Machine-learning estimates, not calculations

ML-HSE06 predicts that Ba on Hf's site next to Sr on Hf's site in monoclinic HfO2 (P21/c) has a binding energy (positive if they attract) (Fermi level at mid-gap) of -0.38 eV.
ML-HSE06 gives the phosphorus–bismuth complex (PC–BiSi) in 4H-SiC a binding energy (positive if they attract) (Bi_Si(-1) + P_C(+1) → Bi_Si–P_C(0)) of 0.58 eV.